Properties predicted by machine learning for materials that may not exist.

When GaRh₃Ni (space group Cmcm) is calculated with ML-DFT-r2SCAN, the estimated band gap is 0.00 eV.

We ran ML-DFT-HSE06 on the (10-10) surface of RbInO2 (space group P63/mmc) (from the bulk band edges) and found that its ionization energy is 4.91 eV.